Properties predicted by machine learning for real and hypothetical materials (not calculations)

Within ML-r2SCAN, Ga and Zn on each other's sites in ZnGa in Pnma (charge: 0) is found to have an energy to exchange two nearby atoms of 0.24 eV. Within ML-r2SCAN, the interchange of one Sn atom and one V atom in V$_3$SnC in No. 63 (charge: 0) is found to have an energy to exchange two nearby atoms of 3.59 eV. Ge and W on each other's sites in GeWO3F2 in P21/m (charge: 0) was studied in ML-r2SCAN, where its energy to exchange two nearby atoms equals 3.29 eV. Within ML-r2SCAN, the (Cu_In + In_Cu) defect complex in Cu$_6$In in No. 74 (charge: 0) is found to have an energy to exchange two nearby atoms of 0.50 eV. The (Co_P + P_Co) defect complex in Co$_4$P$_3$ in No. 62 (charge: 0) was studied in ML-r2SCAN, where its energy to exchange two nearby atoms equals 3.43 eV. The (Sr_Y + Y_Sr) defect complex in SrY$_2$O$_4$ (strontium yttrate) in No. 12 (charge: 0) was studied in ML-r2SCAN+rVV10, where its energy to exchange two nearby atoms equals 1.30 eV. The (La_Mn + Mn_La) defect complex in LaMnNi$_4$ in No. 216 (charge: 0) was studied in ML-r2SCAN, where its energy to exchange two nearby atoms equals 0.46 eV. The (Ba_Pd + Pd_Ba) defect complex in Ba$_3$In$_4$PdRu$_3$ in No. 2 (charge: 0) was studied in ML-r2SCAN, where its energy to exchange two nearby atoms equals 2.33 eV.